Estimates, from a fitted model

ML-estimated room-temperature thermal conductivity [W/(m K)]
Cs3Er2Br3F6: 1.05
C2Cs8AsO4B4F: 0.73
CsBe4As3: 5.0
Tm3ZnSnP5: 2.30
MgZrF6 (magnesium hexafluorozirconate): 5.9
P2PdS6: 8.2
NF3 (nitrogen trifluoride): 2.02
CeSbS2O (P4/nmm, no. 129): 0.96
Ta3Se5: 2.90
KYNiO3 (Cmcm, no. 63): 3.69
KAg2I3: 0.187
MgSnBiAs3: 1.24
NaGdTe2: 1.42
KLiS0.85O0.15: 2.30
Fe3Tb5O12: 4.74
PCl5 (phosphorus pentachloride) (C2/c, no. 15): 1.24
S3Ni3Sb4 (I-43d, no. 220): 9.6
KCa3SbO6: 2.34
K2ZnSnSe4: 0.91
CsBaTa2O6Cl: 1.52
Pb0.87Ge0.13S (Pnma, no. 62): 0.61
FCl: 1.77
Zr0.96Sc0.04O1.9259: 5.5
Sr2SiBr2O3: 1.54